ML estimates for possibly hypothetical materials (not simulated directly):

ZrVO3 [R3c] was studied in ML-HSE06, where its estimated band gap equals 2.63 eV.